Estimates, from a fitted model

Columns: ML-estimated thermal conductivity [W/mK]; ML-estimated volume per atom [Å³]; ML-estimated formation energy [eV/atom]
Tb₂Yb₂Lu₂Si₆O₂₁ is 4.2 12.67 -3.54
Eu₆GeTe₆S₁₇ is 0.9 25.1 -1.10
La2EuV2S9 is 1.1 21.7 -1.71
BeAl₁.₉₈Cr₀.₀₂O₄ is 29 8.17 -3.42
Cs7Re2F15 is 0.71 21.1 -2.77
RbAg9Te5 is 0.20 25.3 -0.24
NaNdP₄S₁₂ is 1.2 24.1 -0.74
Sb2Se2.14O0.86 (space group Pnma) is 0.9 24.3 -0.56
MnTe0.89S0.11 is 1.6 25.7 -0.59
LaFeSb (space group F-43m) is 2.4 24.3 -0.73
Si3Br0.9275N2.7825O0.22 is 9 16.23 -1.09
Ag₈SiO₆ (space group Pna2₁) is 0.9 14.58 -0.73
BaF1.8Cl0.2 is 2.5 19.77 -4.08
Mn0.882P0.098Fe2.01O4 is 6.5 10.90 -1.84
Zr₀.₈Hf₀.₂Se₂ is 3.8 25.0 -1.49
CsEu₃F₁₀ is 2.1 15.79 -3.94
Cs₃Li₃Zn₃Te₂S₄ is 1.0 26.1 -1.23
MgSm₂ZrO₆ is 2.9 12.60 -3.67
Cr₅AgSe₈ is 1.7 20.6 -0.65
K4PbCl6 is 0.69 30.4 -1.92
Lu₃Al₅Te₁₂ (space group Ia-3d) is 1.3 30.7 -0.93
Cr₁.₃₈CuSn₀.₆₂S₄ is 1.4 18.10 -0.71
Ca₃.₃₅Pr₀.₅₂₈Er₀.₁₃₂Bi₃ is 0.9 31.8 -1.00
Nd₃Al₅O₁₂ (space group Ia-3d) is 9 11.33 -3.62
Rb2Te2As is 0.64 40.8 -0.80
KOs₂N₂ is 19 15.54 -0.06
KY(TeO₄)₂ is 2.9 14.00 -1.94
CaSrSi₂O₆ is 2.9 12.91 -3.41
PdBr₄ is 1.7 28.5 -0.26
CdMg₃C₄O₁₂ is 3.5 9.97 -2.10
ScI3 is 1.2 38.3 -1.40
Al₂Ag₉As₃Ir₂O₁₉ is 1.2 13.14 -1.16